Surrogate-model predictions

Q: What does ML-predicted r2SCAN+rVV10 give for Ca(111) on MgCO3(10−14) (calcite structure) (remark: this method failed a lab check: a work of adhesion's change between two substrates)?
A: The W_sep is 0.59 J/m2.

Task: estimate the ML-predicted r2SCAN+rVV10 result for cubic PaIr₃ (110) deposited on cubic MgAl₂O₄ (110) (remark: this method failed a lab check: work of separation).
Answer: W_sep 1.97 J/m2

Task: estimate the ML-predicted r2SCAN+rVV10 result for Nb (110) in contact with LaPO₄ (010) (monazite structure) (remark: this method failed a lab check: a work of adhesion's change between two substrates).
Answer: W_sep 0.93 J/m2

Q: What does ML-predicted r2SCAN+rVV10 give for cubic C (100) deposited on hexagonal MgTe (11-20)?
A: The W_sep is 2.36 J/m2.

Q: What does ML-predicted r2SCAN+rVV10 give for Pm-3m YZn(110) on P42/mnm MoO2(100)?
A: The W_sep is 2.97 J/m2.

Task: estimate the ML-predicted r2SCAN+rVV10 result for Fd-3m LaRu2(111) on Pnma GeSe(100) (remark: this method failed a lab check: work of separation).
Answer: W_sep 2.09 J/m2

Task: estimate the ML-predicted r2SCAN+rVV10 result for cubic RbAu (110) deposited on rhombohedral CaSnO₃ (01-12).
Answer: W_sep 0.74 J/m2

Task: estimate the ML-predicted r2SCAN+rVV10 result for P-6m2 WC(11-20) on P-62m Pd2Ge(10-10).
Answer: W_sep 3.58 J/m2

Q: What does ML-predicted r2SCAN+rVV10 give for hexagonal Hf (0001) deposited on orthorhombic RuGa₂ (010) (remark: this method failed a lab check: work of separation)?
A: The W_sep is 3.86 J/m2.

Task: estimate the ML-predicted r2SCAN+rVV10 result for cubic LiZn (100) deposited on cubic SrSe (100) (remark: this method failed a lab check: work of separation).
Answer: W_sep 0.73 J/m2

Q: What does ML-predicted r2SCAN+rVV10 give for orthorhombic Pd₂B (010) deposited on cubic CdSe (110) (remark: this method failed a lab check: work of separation)?
A: The W_sep is 1.1 J/m2.

Q: What does ML-predicted r2SCAN+rVV10 give for Pnma ZrPtGe(100) on Cmcm LaRh(010)?
A: The W_sep is 2.55 J/m2.

Q: What does ML-predicted r2SCAN+rVV10 give for Pm-3m TmMg(110) on Pca21 ZrO2(100) (remark: this method failed a lab check: work of separation)?
A: The W_sep is 2.04 J/m2.

Q: What does ML-predicted r2SCAN+rVV10 give for Fd-3m LaPt2(110) on P4/mbm V3B2(100)?
A: The W_sep is 3.73 J/m2.

Q: What does ML-predicted r2SCAN+rVV10 give for tetragonal Sn (100) deposited on cubic ScPt (110)?
A: The W_sep is 1.8 J/m2.

Task: estimate the ML-predicted r2SCAN+rVV10 result for cubic Ir₂P (100) deposited on cubic K (100).
Answer: W_sep 1.64 J/m2

Q: What does ML-predicted r2SCAN+rVV10 give for P63/mmc V2GaC(0001) on R-3m NaLuS2(0001) (remark: this method failed a lab check: work of separation)?
A: The W_sep is 0.61 J/m2.

Q: What does ML-predicted r2SCAN+rVV10 give for cubic TiN (100) deposited on trigonal ThCu₂P₂ (0001) (remark: this method failed a lab check: work of separation)?
A: The W_sep is 1.08 J/m2.

Q: What does ML-predicted r2SCAN+rVV10 give for Sb (0001) in contact with HfSiO₄ (101) (zircon structure) (remark: this method failed a lab check: a work of adhesion's change between two substrates)?
A: The W_sep is 0.45 J/m2.

Q: What does ML-predicted r2SCAN+rVV10 give for rhombohedral LaCuO₃ (10-14) deposited on cubic Cu₃NbSe₄ (110) (remark: this method failed a lab check: work of separation)?
A: The W_sep is 0.93 J/m2.

Q: What does ML-predicted r2SCAN+rVV10 give for P63/mmc Dy(10-10) on I41md NbAs(001)?
A: The W_sep is 3.47 J/m2.

Task: estimate the ML-predicted r2SCAN+rVV10 result for F-43m CuCl(100) on Pnma Sb2S3(100).
Answer: W_sep 0.45 J/m2

Task: estimate the ML-predicted r2SCAN+rVV10 result for cubic Ir (111) deposited on rhombohedral LiPb (11-20).
Answer: W_sep 2.72 J/m2

Task: estimate the ML-predicted r2SCAN+rVV10 result for Pmmn Cu3Sn(100) on C2/m CoGe(100).
Answer: W_sep 2.49 J/m2